Rough figures, taken from calculations and perturbed at random

| crystal | symmetry | case | functional | result |
|---|---|---|---|---|
| o-HfO2 | Pca21, orthorhombic | O vacancy | approximate HSE06 | transition level above valence band (0/-1) 5.52 eV |
| fluorite-type CoSi2 | Fm-3m, cubic | vacancy-mediated Pt diffusion on the Co sublattice | approximate r2SCAN | migration barrier (in all three dimensions) 3.12 eV |